BaLa2BiCo in P4/mmm was studied in ML-DFT (r2SCAN), where its single-crystal elastic constant C66 equals 23.3 GPa.